Machine-learning estimates, not calculations

* zinc-blende GaP, silver at a gallium site paired with indium substituting for gallium: ML-HSE06 (remark: shallow levels aren't counted) transition level above valence band (0/-1) 0.31 eV
* zinc-blende AlAs, W_Al substitutional defect in the first coordination shell of the Be-on-Al substitution: ML-estimated HSE06 fixed-charge binding energy (q = 0) 0.41 eV
* beta-Ga2O3 (C2/m), Na_Ga-Sn_Ga complex: ML-predicted HSE06 pair binding energy for a Fermi level at the conduction band's bottom 0.87 eV
* 2H-MoS2, W substituting for Mo adjacent to Li at a site normally held by Mo: ML-HSE06 (remark: shallow levels aren't counted) location of ε(0/-1) above the valence band edge 0.25 eV
* alpha-quartz SiO2, single Cu interstitial in the first coordination shell of substitutional Ba on the Si site: ML-estimated HSE06 pair binding energy at total charge +1 2.67 eV
* CaF2 (Fm-3m), Br on F's site next to In on Ca's site: surrogate HSE06 binding energy (positive if they attract) (between neutral defects) 0.76 eV
* sphalerite (ZnS), nearest-neighbor pair of a K_i interstitial and a Si_Zn substitution: ML-predicted HSE06 complex binding energy for total charge +1 0.64 eV
* 2H-WSe2, Mo on W's site next to Ta on W's site: ML-HSE06 stabilization energy of the pair in Mo_W(0) + Ta_W(-1) → Mo_W–Ta_W(-1) -0.16 eV
* HfO2 (P21/c), interstitial Cr, q = +2, monoclinic: ML-estimated r2SCAN migration barrier 2.88 eV
* alpha-quartz GeO2, vacancy on the O site beside Sn replacing a Ge atom: ML-estimated HSE06 Fermi-level-dependent binding energy at the host's own trapped hole's level 0.24 eV
* 4H-SiC, Cl interstitial beside a vacant C site: ML-HSE06 (remark: shallow levels aren't counted) transition level above valence band (0/-1) 2.62 eV
* monoclinic ZrO2 (P21/c), nearest-neighbor pair of substitutional Ga on the O sublattice and a Cu_Zr substitution: ML-HSE06 binding energy of the +1 complex 3.68 eV
* wurtzite ZnO, B on Zn's site next to a vacancy of Zn: ML-estimated HSE06 (remark: shallow levels aren't counted) 0/-1 charge-state transition energy above the VBM 0.8 eV
* bixbyite Sc2O3, nearest-neighbour configuration of an extra C atom between lattice sites and the V_O defect: ML-predicted HSE06 binding energy (positive if they attract) (v_O(0) + C_i(-2) → v_O–C_i(-2)) 1.28 eV
* Hf0.5Zr0.5O2 in hafnia's polar orthorhombic form, with Hf and Zr in alternate (001) planes, Mg substituting for Hf paired with an O interstitial: ML-predicted HSE06 binding energy (positive if they attract) (Mg_Hf(-2) + O_i(0) → Mg_Hf–O_i(-2)) 0.51 eV
* α-Al2O3 (R-3c), complex of an interstitial Cu atom and an interstitial Mn atom at nearest-neighbour separation: ML-HSE06 neutral binding energy 2 eV
* rutile SnO2, Si on the Sn site paired with Ta on the Sn site: surrogate HSE06 Fermi-level-dependent binding energy at the valence band's top -0.07 eV
* rock-salt MgO, Al on Mg's site next to C on O's site: estimated HSE06 (remark: shallow levels aren't counted) +7/+5 thermodynamic level (from VBM) 0.53 eV
* h-BN (P63/mmc), complex of substitutional In on the B sublattice and a Li_i interstitial: surrogate HSE06 energy gain upon In_B(0) + Li_i(+1) → In_B–Li_i(+1) 0.79 eV
* zinc-blende ZnSe, C_i-Se_i complex: estimated HSE06 complex binding energy with E_F at the conduction band's bottom 0.3 eV
* zinc-blende GaAs (F-43m), F on As's site next to Si on As's site: estimated HSE06 (remark: shallow levels aren't counted) ε(+1/-1) referenced to the valence band edge 0.96 eV
* C (Fd-3m), nearest-neighbor pair of interstitial F and Ge on the C site: estimated HSE06 complex binding energy, Ge_C(0) + F_i(-1) → Ge_C–F_i(-1) -0.27 eV
* In0.5Ga0.5As, with In and Ga in alternate (001) planes (the real alloy is mostly random), interstitial Ru with charge 0: ML-HSE06 kinetic barrier to long-range diffusion 0.65 eV
* crystalline InGaZnO4, with Ga and Zn ordered in rows, substitutional Na on the In sublattice beside Cd in place of one In atom: surrogate HSE06 (remark: shallow levels aren't counted) E_C − ε(-2/-3) 1.39 eV